| crystal | functional | remark | electron Schottky barrier [eV] |
|---|---|---|---|
| single-layer MoSi2N4/Mo(110) interface | ML-r2SCAN+rVV10 with HSE06 band edges | this method failed a lab check | 0.0 |